Source of all values: a machine-learned model estimating the named method's output, not calculations or measurements. Some random noise has been added.

In ML-HSE06, the trap binding energy (last interstitial only, all species neutral, positive if trapped) associated with a vacant site bordered by two Ga in substitutional positions in Ge after capturing an extra Mn atom between lattice sites is 3.0 eV.
As for a cluster of two Se substituted next to a vacancy in Ge with the C_i defect attached (remark: all defects neutral), the incremental interstitial binding energy with ML-HSE06 comes out at 1.9 eV.
The predicted neutral-state binding energy for the Mn interstitial and an interstitial Na atom on neighbouring sites in SiGe (F-43m), using ML-HSE06, is 0.7 eV.
For the first-neighbour pair formed by substitutional Au on the Ge site and interstitial Co in SiGe (remark: all defects neutral), the ML-HSE06 binding energy is 1.4 eV.
Within the ML-HSE06 approximation, the neutral complex binding energy for substitutional Y on the Si site directly beside Ta on the Ge sublattice in SiGe takes the value 3.31 eV.
In this work, the binding energy (separated minus paired, all defects neutral) for the nearest-neighbour configuration of the N interstitial and Au at an interstitial site in SiGe, ordered as zinc blende (the real alloy is random) at the ML-HSE06 level is 2.0 eV.
